Q: What does ML-DFT (r2SCAN) give for ScTa3O9 (space group P21/m, No. 11)?
A: The directionally averaged lattice thermal conductivity κl at 300 K for a monoisotopic composition (Peierls–Boltzmann equation, r2SCAN) is 5.7 W/mK.

Task: estimate the ML-r²SCAN+rVV10 result for Tl2CaTe2 (space group I4mm, No. 107).
Answer: directionally averaged lattice thermal conductivity κl at 300 K for a monoisotopic composition (Peierls–Boltzmann equation, r2SCAN) 0.76 W/mK

Task: estimate the ML-r²SCAN+rVV10 result for C14H8N2 (space group P21/c, No. 14).
Answer: directionally averaged lattice thermal conductivity κl at 300 K for a monoisotopic composition (Peierls–Boltzmann equation, r2SCAN) 2.31 W/mK

Q: What does ML-DFT (r2SCAN) give for Sr2ScSbO6 (space group R-3) (temperature: 300)?
A: The directionally averaged lattice thermal conductivity κl at 300 K for a monoisotopic composition (Peierls–Boltzmann equation, r2SCAN) is 2.34 W/mK.

Q: What does ML-r²SCAN+U give for HMoO4 (space group P1, No. 1) (at T = 300 K)?
A: The kL (no isotope scattering) is 2.96 W/mK.

Task: estimate the ML-r²SCAN+rVV10 result for RaPb2Se3 (space group Immm) (at 300 K).
Answer: kL (no isotope scattering) 0.96 W/mK

Task: estimate the ML-DFT (r2SCAN) result for SiGe2O4 (space group P42/mbc, No. 135) (at T = 300 K).
Answer: kL (no isotope scattering) 11.1 W/mK

Task: estimate the ML-DFT (r2SCAN) result for LaYW3O12 (space group Ia-3d, No. 230) (at T = 300 K).
Answer: kL (no isotope scattering) 1.20 W/mK

Task: estimate the ML-r²SCAN+rVV10 result for CsRb2At3 (space group C2/c) (temperature: 300).
Answer: directionally averaged lattice thermal conductivity κl at 300 K for a monoisotopic composition (Peierls–Boltzmann equation, r2SCAN) 0.37 W/mK

Task: estimate the ML-r²SCAN+rVV10 result for C8H6S2 (space group P21/c, No. 14) (at T = 300 K).
Answer: kL (no isotope scattering) 1.90 W/mK

Q: What does ML-DFT (r2SCAN) give for BaTcO3 (space group Pm-3m, No. 221)?
A: The directionally averaged lattice thermal conductivity κl at 300 K for a monoisotopic composition (Peierls–Boltzmann equation, r2SCAN) is 12.8 W/mK.

Q: What does ML-DFT (r2SCAN) give for La12OCl34 (space group Pm, No. 6)?
A: The directionally averaged lattice thermal conductivity κl at 300 K for a monoisotopic composition (Peierls–Boltzmann equation, r2SCAN) is 0.66 W/mK.

Task: estimate the ML-r²SCAN+rVV10 result for Cs2RbBAs2 (space group C2/c).
Answer: directionally averaged lattice thermal conductivity κl at 300 K for a monoisotopic composition (Peierls–Boltzmann equation, r2SCAN) 0.44 W/mK

Q: What does ML-DFT (r2SCAN) give for Sn3VMo3SbO16 (space group Cm) (at 300 K)?
A: The kL (no isotope scattering) is 1.02 W/mK.

Q: What does ML-r²SCAN+U give for LiTiV3O2F18 (space group P21, No. 4) (at T = 300 K)?
A: The kL (no isotope scattering) is 0.70 W/mK.

Q: What does ML-DFT (r2SCAN) give for SrCa4Sb8 (space group C2/m, No. 12) (at T = 300 K)?
A: The kL (no isotope scattering) is 1.57 W/mK.

Task: estimate the ML-DFT (r2SCAN) result for barium digermanate (BaGe2O5) (space group P-1, No. 2).
Answer: directionally averaged lattice thermal conductivity κl at 300 K for a monoisotopic composition (Peierls–Boltzmann equation, r2SCAN) 3.8 W/mK

Task: estimate the ML-r²SCAN+rVV10 result for NbFeAs (space group F-43m, No. 216) (temperature: 300).
Answer: directionally averaged lattice thermal conductivity κl at 300 K for a monoisotopic composition (Peierls–Boltzmann equation, r2SCAN) 43 W/mK

Task: estimate the ML-DFT (r2SCAN) result for C4H13N3NiO6V2 (space group P-1) (at 300 K).
Answer: kL (no isotope scattering) 1.73 W/mK

Q: What does ML-DFT (r2SCAN) give for BaTaO2(PO4) (space group P21/c) (at 300 K)?
A: The kL (no isotope scattering) is 1.44 W/mK.

Q: What does ML-r²SCAN+U give for lithium manganate(V) (Li3MnO4) (space group Pnma, No. 62) (at T = 300 K)?
A: The kL (no isotope scattering) is 9.3 W/mK.

Task: estimate the ML-DFT (r2SCAN) result for ZnGa2GeN4 (space group Pc, No. 7) (temperature: 300).
Answer: directionally averaged lattice thermal conductivity κl at 300 K for a monoisotopic composition (Peierls–Boltzmann equation, r2SCAN) 97 W/mK

Task: estimate the ML-DFT (r2SCAN) result for Ba2CaMg2V4ZnO16 (space group Iba2, No. 45) (at T = 300 K).
Answer: kL (no isotope scattering) 1.61 W/mK

Task: estimate the ML-r²SCAN+rVV10 result for GaGeTe3 (space group R-3) (temperature: 300).
Answer: directionally averaged lattice thermal conductivity κl at 300 K for a monoisotopic composition (Peierls–Boltzmann equation, r2SCAN) 1.25 W/mK

Task: estimate the ML-r²SCAN+rVV10 result for CaGd9ZnIn3S20 (space group P-1, No. 2).
Answer: directionally averaged lattice thermal conductivity κl at 300 K for a monoisotopic composition (Peierls–Boltzmann equation, r2SCAN) 1.26 W/mK

Task: estimate the ML-DFT (r2SCAN) result for Sr3Bi2O6 (space group C2/c, No. 15) (temperature: 300).
Answer: directionally averaged lattice thermal conductivity κl at 300 K for a monoisotopic composition (Peierls–Boltzmann equation, r2SCAN) 2.15 W/mK

Q: What does ML-DFT (r2SCAN) give for Sn3As4 (space group Pnma, No. 62) (temperature: 300)?
A: The directionally averaged lattice thermal conductivity κl at 300 K for a monoisotopic composition (Peierls–Boltzmann equation, r2SCAN) is 6.3 W/mK.

Q: What does ML-DFT (r2SCAN) give for gallium fluoride (GaF3) (space group Pnma, No. 62) (at T = 300 K)?
A: The kL (no isotope scattering) is 8.1 W/mK.

Q: What does ML-r²SCAN+rVV10 give for Ba3YInS6 (space group R-3c, No. 167) (at T = 300 K)?
A: The kL (no isotope scattering) is 2.10 W/mK.

Task: estimate the ML-DFT (r2SCAN) result for Tm5Lu3O12 (space group R-3, No. 148) (at T = 300 K).
Answer: kL (no isotope scattering) 12.1 W/mK

Q: What does ML-r²SCAN+rVV10 give for scandium(III) telluride (Sc2Te3) (space group P-31c, No. 163) (at T = 300 K)?
A: The kL (no isotope scattering) is 3.4 W/mK.

Q: What does ML-DFT (r2SCAN) give for GaFeH6O6 (space group P-1, No. 2) (at T = 300 K)?
A: The kL (no isotope scattering) is 6.3 W/mK.